Surrogate-model predictions

Crystal  Symmetry  System  Theory  Result
ZnS  -  Pt in interstitial configuration [+2], zinc-blende  ML-predicted HSE06  long-range migration barrier 0.88 eV
ZrN  Fm-3m  Zr-site Ru with an adjacent Zr vacancy, rock-salt  ML-predicted r2SCAN  migration enthalpy 3.78 eV
Ga2O3  -  I_O bound to a nearest-neighbour O vacancy carrying total charge -1, β-phase  estimated r2SCAN  migration energy 4.07 eV
BN  P63/mmc  Ru interstitial, q = +1, hexagonal  ML-predicted r2SCAN  migration barrier 0.56 eV
TaC  Fm-3m  Al_C-V_C pair, rock-salt  estimated r2SCAN  activation energy for migration 5.7 eV
In2O3  -  Co_int with charge +1, bixbyite  estimated r2SCAN  migration barrier 0.85 eV
zinc-blende ZnTe  -  S atom at an interstitial site in the +2 charge state  estimated HSE06  activation energy for migration 0.79 eV
rutile SnO2  -  Zr_i, q = +2  ML-HSE06  migration energy 1.36 eV